Formula  Symmetry  Theory  Incompressibility [GPa]
FeOs  P4/mbm  ML-DFT (PBEsol)  320